GdCa6Ge2 (space group P4/mmm) | ML-r²SCAN | position of the lowest plasmon resonance: 11 eV
Ti2ZnBaN4 (space group R3, #146) | ML-DD-r2SCANH with spin-orbit coupling | excess of the smallest direct bandgap over the fundamental bandgap at the DD-r2SCANH level: 0.13 eV
La$_{4}$Rh$_{7}$Ge$_{6}$ (space group Im$\bar{3}$m) | ML-r²SCAN | average volume per atom: 19 Å3/atom
X1 phase Y$_{2}$SiO$_{5}$, Mg on the Y site (MgY) | ML-HSE06 (remark: further charges may be stable) | transition level ε(0/-) measured down from the CBM: 5.2 eV